* SrGaTaO5 (space group C2/c): ML-HSE06 estimated band gap 5.27 eV
* Ni14Bi4As7Se5S21 (space group #74): ML-HSE06 estimated band gap 0.00 eV
* InCd2GaSb2S2 (space group #38): ML-HSE06 estimated band gap 0.48 eV
* Cs2LiVNiOF7 (space group P2/c): ML-HSE06 estimated band gap 3.96 eV
* GdAl3C3 (space group #62): ML-HSE06 estimated band gap 0.58 eV
* Ti6AgAu (space group Pm-3): ML-HSE06 estimated band gap 0.00 eV
* FeGeAsO6 (space group P-31c): ML-HSE06 estimated band gap 3.55 eV
* LaPu2O6 (space group Immm): ML-HSE06 estimated band gap 0.42 eV
* Cs6Hf7V3TcOs9O52 (space group #1): ML-HSE06 estimated band gap 1.06 eV
* Ba2YSbO6 (space group #57): ML-HSE06 estimated band gap 5.58 eV
* Rb2NaSmF6 (space group #225): ML-HSE06 (remark: 4f levels left out) estimated band gap 8.80 eV
* Hg2SbF6 (space group #2): ML-HSE06 estimated band gap 0.06 eV